Source of all values: a machine-learned model estimating the named method's output, not calculations or measurements. Some random noise has been added.

When an iron–aluminum defect pair (FeGe–AlGe) in zinc-blende Si$_{0.5}$Ge$_{0.5}$ (an ordered alloy) is treated with ML-HSE06, the E$_{b}$ (isolated defects minus complex) for neutral pair from neutral constituents is about 0.5 eV.
For the N-Ag pair (N_Ge–Agᵢ) in diamond-cubic germanium, the pair binding energy for neutral defects (positive means attraction) expected from ML-HSE06 is 1.13 eV.
For reference, the ML-HSE06 binding energy (neutral defects, positive if bound) for a complex of O-site H and an O monovacancy in hexagonal La$_2$O$_3$ is about 2.66 eV.
For a monovacancy with two As and one Mg substituted in its first shell in diamond cubic Si (Fd-3m), the ML-HSE06 total binding energy (neutral cluster relative to all its separate neutral parts, positive if bound) is 5.9 eV.
The short answer is that the ML-HSE06 E_bind for neutral pair from neutral constituents (positive if bound) for the zinc–silver complex (ZnAl–AgAl) in wurtzite aluminum nitride (P6_3mc) is 0.49 eV.
In this work, the dopant segregation energy for the Ni2B (relaxed from COD 1511265)/Si(111) interface with a single Nb interstitial (remark: an idealized interface) at the ML-r2SCAN level is -1.8 eV.
For the segregation energy per atom (most stable interface position minus a position inside the semiconductor) of Ru at an interstitial site at the boundary between Si(100) and a film of YB2 (remark: an idealized interface), ML-r2SCAN yields about -2.7 eV.
The relaxed work of separation obtained with ML-r2SCAN for the interface between Au(001) and VN(110) containing a sheet density of 1.4e15 B atoms per cm² (remark: not checked against measurements) is 1.8 J/m2.
Modelling the Cr(110)/SrF2(111) boundary decorated with F at a dose of 1.3e15 cm^-2 (remark: this method failed a lab check: a work of adhesion's change between two substrates) with ML-r2SCAN+rVV10, one finds that the work of separation is 0.5 J/m2.
